Predictions of a model fitted to DFT for real and hypothetical materials (not first-principles results):

With an ML model of a dielectric-dependent hybrid with spin–orbit coupling, we obtain for the Sr₀.₅Pb₀.₅Zr₀.₇₅Hf₀.₂₅O₃–K₀.₅Na₀.₅SbO₃ heterointerface, strained to KNbO₃ (001) (remark: this method failed a lab check) a valence-band offset (first layer minus the second layer) of 1.36 eV. Calculations on a Te monovacancy (V_Te) in Al₄BIn₃Rb₈Te₁₆ [No. 4] with ML-r²SCAN+rVV10 with HSE06 band edges (remark: further charges may be stable) yield an acceptor ionization energy (0/-) of 1.97 eV. With ML-r²SCAN+rVV10, we obtain for the tugarinovite-structured WO₂(111)/NiAl(110) interface (remark: this method failed a lab check) an ideal work of separation (W_sep) of 1.67 J/m2. With ML-r²SCAN with HSE06's shift, we obtain for a-Hf₀.₅₅Al₀.₃₉W₀.₀₆O₁.₈₆ (remark: a learned potential made the glass; this method failed a lab check) a predicted Tauc gap of 4.52 eV. Calculations on NaO₈Se₂Y [No. 12] with ML-r²SCAN+U and HSE06 yield an ε_∞ of 2.61. Calculations on Al₂Ga₃PSb₄Sn₆ [No. 82] with ML-r²SCAN+rVV10 yield an isotropic average of the lattice thermal conductivity tensor at 300 K without isotopic disorder (phonon Boltzmann equation, r2SCAN meta-GGA) of 14.0 W m-1 K-1. With ML-r2SCAN, we obtain for the Ba₂Co₈Mo₃N₁₂(11̄1) surface [No. 2] a vacuum work function of 3.52 eV. With ML-r2SCAN, we obtain for Y8Ge5P [I-4] (remark: without LO-TO splitting) a top zone-centre optical mode of 239 cm⁻¹. With ML-HSE06 with spin–orbit coupling, we obtain for the GaSb–Al₀.₈₁₂₅Ga₀.₁₈₇₅Sb heterointerface, strained to InP₀.₇₅Sb₀.₂₅ (001) (remark: this method failed a lab check) a valence-band offset (first layer minus the second layer) of 0.36 eV. Calculations on a film of Nb₃Sb on 4H-SiC(0001̄) with ML-r²SCAN with HSE06 band edges (remark: this method failed a lab check) yield a Schottky barrier to the conduction band of 1.55 eV. With ML-r²SCAN+rVV10, we obtain for a-Se₀.₈₈As₀.₁₂ (remark: a learned potential made the glass) a mass density ρ_m of 4.24 g/cm³. With ML-HSEsol, we obtain for Cu₄Ge₂O₁₂SiZn₂ [No. 10] an ε_∞ of 3.42. Calculations on the (100) surface of Ti4BiN [Cmcm] with ML-r2SCAN yield a vacuum work function of 3.59 eV. Calculations on Fm-3m ThP(100) on P-4m2 InGaP2(001) [zincblende (100)] with ML-r²SCAN+rVV10 with HSE06 band edges (remark: this method failed a lab check) yield a Schottky barrier to the conduction band of 0.79 eV. Calculations on (B,Dy)O_x-inserted amorphous SiO₂/HfO₂ (inserted cations: 75% B, 25% Dy) with ML-r2SCAN (remark: a learned potential made the glass; this method failed a lab check; the HfO2 is largely crystalline) yield a Vth change of -0.230 V. Calculations on a-Ti₀.₇₁Nb₀.₁₉La₀.₁O₂.₀₄ with ML-r²SCAN with HSE06's shift (remark: a learned potential made the glass; this method failed a lab check) yield a predicted Tauc gap of 4.10 eV. Calculations on (Be,Ga)O_x-inserted amorphous SiO₂/HfO₂ (inserted cations: 50% Be, 50% Ga) with ML-r2SCAN (remark: a learned potential made the glass; this method failed a lab check; the HfO2 is largely crystalline) yield a Vth change of 0.127 V. Calculations on GaPaTe4 [P2/m] with ML-r²SCAN+rVV10 yield a CBM effective mass of 2.74 m_0. Calculations on a film of PdCu on ZnS(110) with ML-r2SCAN yield an energy per unit interface area of 0.97 J/m2. With ML-r²SCAN+rVV10 with HSE06 band edges, we obtain for the ZnAl₂Te₄(100)/MgTe₂O₅(010) interface a valence-band offset (film minus the substrate) of 0.47 eV. Calculations on the Ca₄Cu₃P₅Zn₂(202̄3) surface [No. 194] with ML-r2SCAN yield a surface energy per unit area of 0.99 J/m2. Calculations on the Ge₀.₉₆₈₇₅Sn₀.₀₃₁₂₅–Si₀.₅₃₁₂₅Ge₀.₄₆₈₇₅ heterointerface, strained to Si₀.₂₅Ge₀.₇₅ (001) with ML-HSE06 with spin–orbit coupling (remark: this method failed a lab check) yield a valence-band offset (first layer minus the second layer) of 0.51 eV. With ML-HSE06, we obtain for interstitial H in Cu2In2SeS3 [C2] (remark: further charges may be stable) a (+/0) CTL above the VBM of 1.07 eV. With ML-r2SCAN, we obtain for amorphous Al60Ni21Si19 oxide (remark: a learned potential made the glass) an ε(0) of 8.1. With an ML model of the study of adsorption in HSE06+D4 (starting from r²SCAN's structures), we obtain for the CdPtSb(100) surface [No. 198] a HSE06-D4 E_ad of F of -0.19 eV. Calculations on a-Te₀.₄₇Si₀.₂₅S₀.₂₁Se₀.₀₇ with ML-r²SCAN+rVV10 (remark: a learned potential made the glass) yield a mass density ρ_m of 3.90 g/cm³. With ML-r2SCAN, we obtain for LaCu2NiSn2AsPt [P4/nmm] an enthalpy of formation of -0.54 eV/atom. Calculations on a-Zn₀.₃₇Zr₀.₃₂In₀.₂₁Ga₀.₁O₁.₄₈ with ML-r²SCAN+rVV10 (remark: a learned potential made the glass) yield a tensile modulus of 111 GPa. With ML-r2SCAN, we obtain for In/Co site exchange in CoIn₂ [No. 2] (charge: 0) a formation energy of a close antisite pair of 1.49 eV. Calculations on Ga₅O₁₂Y₃ garnet with ML-r2SCAN yield a r2SCAN-calculated ε_inf of 3.83. With ML-r²SCAN with HSE06's shift, we obtain for a-Se₀.₅₁Sb₀.₂₇Ge₀.₂₂ (remark: a learned potential made the glass; this method failed a lab check) a predicted Tauc gap of 0.93 eV. With an ML model of a dielectric-dependent hybrid with spin–orbit coupling, we obtain for the NaSbO₃–Ba₀.₅Sr₀.₅Sn₀.₇₅Ge₀.₂₅O₃ heterointerface, strained to KTaO₃ (001) (remark: this method failed a lab check) a conduction-band offset (second layer minus the first layer) of 0.82 eV.